compound, method, remark, mass density [g cm⁻³]
amorphous As54Te35Se11, ML-r2SCAN+rVV10, a learned potential made the glass, 5.13
amorphous Se68Ge21Sb11, ML-r2SCAN+rVV10, a learned potential made the glass, 4.42
amorphous S58Te36Ge6, ML-r2SCAN+rVV10, a learned potential made the glass, 3.82
amorphous In45S25As22Zr8, ML-r2SCAN+rVV10, a learned potential made the glass, 5.66
amorphous La2O3-HfO2-Al2O3 (molar ratio 57.6:30.5:11.9), ML-r2SCAN+rVV10, a learned potential made the glass, 6.48
amorphous Fe59P31Ga10, ML-r²SCAN, a learned potential made the glass, 6.71
amorphous Si0.58Al0.42O1.3N0.33, ML-r2SCAN+rVV10, a learned potential made the glass, 2.74
amorphous Si68Sn22Ge10, ML-r2SCAN+rVV10, a learned potential made the glass, 4.37
amorphous TiO2-La2O3 (molar ratio 86.4:13.6), ML-r2SCAN+rVV10, a learned potential made the glass, 4.65
amorphous Co78Si12Hf10, ML-r²SCAN, a learned potential made the glass, 9.42
amorphous Ni72Nb28, ML-r²SCAN, a learned potential made the glass, 9.00
amorphous Hf32Zr31Al23Fe14 oxynitride with 28% N, ML-r2SCAN+rVV10, a learned potential made the glass, 6.64
amorphous Si78Mg17Zr5 oxide, ML-r2SCAN+rVV10, a learned potential made the glass, 2.51
amorphous Zn59Si27Ga14 oxide, ML-r2SCAN+rVV10, a learned potential made the glass, 4.42
amorphous Si0.61Y0.34B0.05O1.31N0.33, ML-r2SCAN+rVV10, a learned potential made the glass, 3.55
amorphous TiO2-B2O3-K2O (molar ratio 60.1:21:18.9), ML-r2SCAN+rVV10, a learned potential made the glass, 2.89
amorphous B10Fe80P10, ML-r²SCAN, a learned potential made the glass, 7.22
amorphous P2O5-Y2O3-In2O3-SiO2 (molar ratio 48.2:19.1:14.5:18.2), ML-r2SCAN+rVV10, a learned potential made the glass, 3.65
amorphous Si54Ni46 oxide, ML-r2SCAN+rVV10, a learned potential made the glass, 3.20
amorphous SiO2-SrO-Na2O (molar ratio 84.7:13.3:2), ML-r2SCAN+rVV10, a learned potential made the glass, 2.59
amorphous Si0.7B0.22Ca0.08O0.36N0.97, ML-r2SCAN+rVV10, a learned potential made the glass, 2.74
amorphous Ti79Zr14Si7 oxide, ML-r2SCAN+rVV10, a learned potential made the glass, 4.04
amorphous Zr74Sb26, ML-r2SCAN+rVV10, a learned potential made the glass, 6.66
amorphous Y42Fe28B14Zr16, ML-r²SCAN, a learned potential made the glass, 5.31
amorphous Te49Ge27As24, ML-r2SCAN+rVV10, a learned potential made the glass, 5.28
amorphous SiO2-TiO2-La2O3-BaO (molar ratio 38.9:38.9:8.1:14.1), ML-r2SCAN+rVV10, a learned potential made the glass, 4.03
amorphous N47P32Ir21, ML-r²SCAN, a learned potential made the glass, 7.39
amorphous HfO2-SrO (molar ratio 52:48), ML-r2SCAN+rVV10, a learned potential made the glass, 6.85
"amorphous SnO2-In2O3-ZnO (25.8 mol% In2O3 and 18.9 mol% ZnO, balance SnO2)", ML-r2SCAN+rVV10, a learned potential made the glass, 6.63
amorphous BaO-Ga2O3-MgO (molar ratio 68.2:15.6:16.2), ML-r2SCAN+rVV10, a learned potential made the glass, 5.25
amorphous Fe70B21C9, ML-r²SCAN, a learned potential made the glass, 7.17
amorphous Te55La28Y17 oxynitride with 31% N, ML-r2SCAN+rVV10, a learned potential made the glass, 5.66